Approximate values from a learned model for known or invented materials.

## Sr3SnOSe4 (P3)
ML-r2SCAN meta-GGA results
polaron binding energy for electrons: 38 meV